{"formula": "amorphous Ti-doped SiO2 (4 cation % Ti)", "xc": "an ML model of a learned potential", "density ρ [g/cm^3]": 2.17}
{"formula": "SiLaAlOx glass (Si:La:Al = 54:31:15)", "xc": "an ML model of a learned potential", "density ρ [g/cm^3]": 3.72}
{"formula": "Al-Si-O-N glass (cation ratio Al:Si = 56:44, N/(N+O) = 0.39)", "xc": "an ML model of a learned potential", "density ρ [g/cm^3]": 2.85}
{"formula": "Al–Ge–As–Te glass (11 at.% Al, 6 at.% Ge, 30 at.% As and 53 at.% Te)", "xc": "an ML model of a learned potential", "density ρ [g/cm^3]": 5.08}
{"formula": "amorphous Si79Al21 oxynitride with 38% N", "xc": "an ML model of a learned potential", "density ρ [g/cm^3]": 2.68}
{"formula": "amorphous Ge96Al4 oxide", "xc": "an ML model of a learned potential", "density ρ [g/cm^3]": 3.11}
{"formula": "Ge–Sb–Te–Se glass (5 at.% Ge, 22 at.% Sb, 64 at.% Te and 9 at.% Se)", "xc": "an ML model of a learned potential", "density ρ [g/cm^3]": 5.80}
{"formula": "Ge–As–Te glass (8 at.% Ge, 66 at.% As and 26 at.% Te)", "xc": "an ML model of a learned potential", "density ρ [g/cm^3]": 4.98}
{"formula": "amorphous Si66Y30Sc4 oxide", "xc": "an ML model of a learned potential", "density ρ [g/cm^3]": 3.17}
{"formula": "Ge–Si–Sb–Te–Se glass (13 at.% Ge, 21 at.% Si, 19 at.% Sb, 39 at.% Te and 8 at.% Se)", "xc": "an ML model of a learned potential", "density ρ [g/cm^3]": 4.82}
{"formula": "amorphous As27Sb5S68", "xc": "an ML model of a learned potential", "density ρ [g/cm^3]": 2.92}
{"formula": "SiYScOx glass (Si:Y:Sc = 72:16:12)", "xc": "an ML model of a learned potential", "density ρ [g/cm^3]": 2.81}
{"formula": "amorphous Ge25Sb42Se33", "xc": "an ML model of a learned potential", "density ρ [g/cm^3]": 5.34}
{"formula": "SiYLaOx glass (Si:Y:La = 40:34:26)", "xc": "an ML model of a learned potential", "density ρ [g/cm^3]": 4.55}
{"formula": "amorphous Ge21Si3Te76", "xc": "an ML model of a learned potential", "density ρ [g/cm^3]": 5.25}
{"formula": "amorphous Al37As37Sc26 oxide", "xc": "an ML model of a learned potential", "density ρ [g/cm^3]": 3.51}
{"formula": "Ta–Sb–Se glass (7 at.% Ta, 27 at.% Sb and 66 at.% Se)", "xc": "an ML model of a learned potential", "density ρ [g/cm^3]": 5.19}
{"formula": "amorphous Te66Al34 oxide", "xc": "an ML model of a learned potential", "density ρ [g/cm^3]": 4.17}
{"formula": "Ge–Te–Se glass (27 at.% Ge, 17 at.% Te and 56 at.% Se)", "xc": "an ML model of a learned potential", "density ρ [g/cm^3]": 4.25}
{"formula": "AlTaMgOx glass (Al:Ta:Mg = 48:36:16)", "xc": "an ML model of a learned potential", "density ρ [g/cm^3]": 5.18}
{"formula": "Al–Ge–As–Se glass (12 at.% Al, 40 at.% Ge, 25 at.% As and 23 at.% Se)", "xc": "an ML model of a learned potential", "density ρ [g/cm^3]": 4.58}
{"formula": "Ge–Si–Se glass (45 at.% Ge, 18 at.% Si and 37 at.% Se)", "xc": "an ML model of a learned potential", "density ρ [g/cm^3]": 4.23}
{"formula": "amorphous Si15As12Ga6Te48Ge19", "xc": "an ML model of a learned potential", "density ρ [g/cm^3]": 4.80}
{"formula": "amorphous Al50Ta22Si21Y7 oxide", "xc": "an ML model of a learned potential", "density ρ [g/cm^3]": 4.16}
{"formula": "Si-Al-Y-O-N glass (cation ratio Si:Al:Y = 50:43:7, N/(N+O) = 0.33)", "xc": "an ML model of a learned potential", "density ρ [g/cm^3]": 2.99}
{"formula": "amorphous Si55Ta45 oxynitride with 28% N", "xc": "an ML model of a learned potential", "density ρ [g/cm^3]": 4.88}
{"formula": "SiScTiOx glass (Si:Sc:Ti = 85:10:5)", "xc": "an ML model of a learned potential", "density ρ [g/cm^3]": 2.27}
{"formula": "Ge–Si–Te–S glass (16 at.% Ge, 13 at.% Si, 16 at.% Te and 55 at.% S)", "xc": "an ML model of a learned potential", "density ρ [g/cm^3]": 2.75}
{"formula": "amorphous Al46Sb40Mg14 oxide", "xc": "an ML model of a learned potential", "density ρ [g/cm^3]": 3.87}
{"formula": "amorphous As73Y27 oxide", "xc": "an ML model of a learned potential", "density ρ [g/cm^3]": 4.03}
{"formula": "amorphous Al46Si27Y27 oxide", "xc": "an ML model of a learned potential", "density ρ [g/cm^3]": 3.41}
{"formula": "amorphous Ge27S62Te11", "xc": "an ML model of a learned potential", "density ρ [g/cm^3]": 2.83}